Neural-network predictions for possibly hypothetical materials

Compound  Symmetry  Case  Functional  Remark  Result
glassy S$_{0.48}$Se$_{0.37}$P$_{0.08}$Hf$_{0.07}$  -  -  ML-r²SCAN  a learned potential made the glass  static dielectric constant ε$_0$ 7.7
F$_2$Pb$_2$S  I4/mmm, No. 139  -  ML-r²SCAN+rVV10  without LO-TO splitting  top zone-centre optical mode 285 cm⁻¹
WRh$_3$ on a SiGe(110) substrate  -  -  ML-r²SCAN with HSE06 band edges  this method failed a lab check  n-SBH 0.76 eV
a-Y$_{0.8}$Er$_{0.2}$O$_{1.5}$ on top of monolayer WSe$_2$  -  -  ML-r²SCAN with hybrid band edges  a learned potential made the glass; this method failed a lab check; 4f levels left out  conduction-edge offset (Y$_{0.8}$Er$_{0.2}$O$_{1.5}$ relative to WSe$_2$) 2.68 eV
glassy Si$_{0.56}$Ge$_{0.2}$Se$_{0.19}$Te$_{0.05}$  -  -  ML-r²SCAN+rVV10  a learned potential made the glass  tensile modulus 68 GPa
NiCu3  P63/mmc  (21-31) surface  ML-r²SCAN  -  workfunction 4.78 eV
Br$_4$NaRbZn  P2$_1$/m, No. 11  -  ML-r²SCAN+rVV10  -  effective hole mass 1.41 m0
a-HfO$_2$ with a crystalline Tc overlayer, with 4.5 interfacial O atoms per nm²  -  -  ML-r²SCAN  a learned potential made the glass  unrelaxed work of separation 2.30 J/m2